# Properties predicted by machine learning for possibly hypothetical materials (not simulated directly)

According to ML-r2SCAN meta-GGA, glassy titanium-nickel-boron (55 at.% Ti, 27 at.% Ni and 18 at.% B) (remark: a learned potential made the glass) has an E_form of -0.29 eV atom⁻¹.

At the ML-r²SCAN+rVV10 level, B-P-Si-O glass (cation ratio B:P:Si = 68:17:15) (remark: a learned potential made the glass) shows an E_form of -2.54 eV atom⁻¹.

At the ML-r²SCAN+rVV10 level, amorphous Si60S31Te9 (remark: a learned potential made the glass) shows an E_form of -0.17 eV atom⁻¹.

According to ML-r²SCAN+rVV10, germanium-tellurium-selenium glass (7 at.% Ge, 26 at.% Te and 67 at.% Se) (remark: a learned potential made the glass) has an E_form of 0.05 eV atom⁻¹.

At the ML-r²SCAN+rVV10 level, Al-Hf-Nb-O glass (cation ratio Al:Hf:Nb = 50:32:18) (remark: a learned potential made the glass) shows an E_form of -3.32 eV atom⁻¹.

According to ML-r²SCAN+rVV10, amorphous Ta48Al31Zr21 oxide (remark: a learned potential made the glass) has an E_form of -3.20 eV atom⁻¹.

According to ML-r²SCAN+rVV10, amorphous P75Ga16Al9 oxide (remark: a learned potential made the glass) has an E_form of -2.38 eV atom⁻¹.

At the ML-r²SCAN+rVV10 level, strontium-molybdenum-hydrogen glass (57 at.% Sr, 21 at.% Mo and 22 at.% H, mass density 2.031 g cm⁻³) (remark: a learned potential made the glass) shows an E_form of -0.01 eV atom⁻¹.

According to ML-r²SCAN+rVV10, amorphous Ta49Ba28Ti18Ge5 oxide (remark: a learned potential made the glass) has an E_form of -3.17 eV atom⁻¹.

According to ML-r²SCAN+rVV10, amorphous Si53Al27B20 oxynitride with 5% N (remark: a learned potential made the glass) has an E_form of -2.81 eV atom⁻¹.

At the ML-r2SCAN meta-GGA level, glassy iron-yttrium (86 at.% Fe and 14 at.% Y) (remark: a learned potential made the glass) shows an E_form of 0.12 eV atom⁻¹.

According to ML-r²SCAN+rVV10, melt-quenched amorphous 73SnO2·19SiO2·8ZrO2 (remark: a learned potential made the glass) has an E_form of -2.08 eV atom⁻¹.

According to ML-r²SCAN+rVV10, amorphous Sb29As40Te16Se15 (remark: a learned potential made the glass) has an E_form of 0.04 eV atom⁻¹.

According to ML-r2SCAN meta-GGA, glassy zirconium-iron-aluminum-tantalum (43 at.% Zr, 40 at.% Fe, 10 at.% Al and 7 at.% Ta) (remark: a learned potential made the glass) has an E_form of 0.02 eV atom⁻¹.

At the ML-r²SCAN+rVV10 level, amorphous Zn43Ge35Te22 oxide (remark: a learned potential made the glass) shows an E_form of -1.59 eV atom⁻¹.

At the ML-r²SCAN+rVV10 level, potassium-germanium-tellurium glass (16 at.% K, 7 at.% Ge and 77 at.% Te) (remark: a learned potential made the glass) shows an E_form of -0.10 eV atom⁻¹.